At the ML-r²SCAN+rVV10 with HSE06 band edges level, the Li2Se(110)/WSe2(0001) heterojunction shows a valence offset (film less substrate) of -0.55 eV.

According to ML-r²SCAN+rVV10 with HSE06 band edges, the BeS(110)/SrTiO3(110) heterojunction has a valence offset (film less substrate) of 1.75 eV.